tetragonal Rh3Pt4Cu3Co3Zn5 (P4mm) by ML-r²SCAN → bulk modulus 193 GPa
monoclinic YLa6SbP6 (P2_1/m) by ML-r2SCAN+rVV10 → estimated band gap 0.00 eV
amorphous Sc2O3–In2O3 (55 mol% Sc2O3, 45 mol% In2O3) by ML-r2SCAN with HSE06's shift (remark: a learned potential made the glass; this method failed a lab check) → estimated Tauc gap 3.72 eV
orthorhombic BeZr2B3 (Imm2) by ML-r²SCAN → bulk modulus 206 GPa